Approximate values from a learned model for materials that may not exist.

Calculations on Ag2Al2TeSe3 in C2 with ML-DFT-r2SCAN yield a static dielectric constant of 9. With ML-r²SCAN with HSE06 band edges, we obtain for molybdenum substituting for rhenium in lithium rhenium oxide Li5ReO6 in C2/m (defect formation energy minimized over growth conditions) (remark: further charges may be stable) a defect formation enthalpy with the Fermi energy at midgap of 0.2 eV.